Surrogate-model predictions

Compound, Method, Remark, Result
cubic tin telluride (110)/tetragonal KAgO(101), ML-predicted r2SCAN+rVV10, -, work of interfacial separation 0.49 J m⁻²
I4/mcm Mo5Si3(110) on P4/mbm YB4(001), ML-predicted r2SCAN+rVV10, -, work of interfacial separation 3.73 J m⁻²
rhombohedral bismuth(01-12)/hexagonal Ta4AlC3(0001), ML-predicted r2SCAN+rVV10, -, work of interfacial separation 2.79 J m⁻²
D03 LaMg3(100)/tetragonal TaRu(110), ML-predicted r2SCAN+rVV10, -, work of interfacial separation 2.58 J m⁻²
D019 trititanium aluminide (10-10)/tetragonal tin(100), ML-predicted r2SCAN+rVV10, -, work of interfacial separation 2.92 J m⁻²
P41212 SiO2(100) on C2/m Gd3BiO3(20-1), ML-predicted r2SCAN+rVV10, -, work of interfacial separation 2.5 J m⁻²
hexagonal Nb4AlC3(0001)/cubic hafnium dodecaboride (100), ML-predicted r2SCAN+rVV10, -, work of interfacial separation 4.84 J m⁻²
zinc(0001)/palladium monosilicide (111) stack, ML-predicted r2SCAN+rVV10, "this method has passed no lab check, and failed one on pairs that react", work of separation (WoS) 1.64 J m⁻²
trigonal MgBe2N2(0001)/tetragonal gold(I) iodide (001), ML-predicted r2SCAN+rVV10, -, work of interfacial separation 0.25 J m⁻²
cubic Laves phase NdMg2(111)/cubic sodium sulfide (111), ML-predicted r2SCAN+rVV10, this method failed a lab check: work of separation, work of interfacial separation 0.56 J m⁻²
I4/m Zr5Te4(100) on Pm-3m NbIr3(110), ML-predicted r2SCAN+rVV10, -, work of interfacial separation 3.24 J m⁻²
cubic copper niobium sulfide (100)/tetragonal lithium hydroxide (001), ML-predicted r2SCAN+rVV10, -, work of interfacial separation 0.53 J m⁻²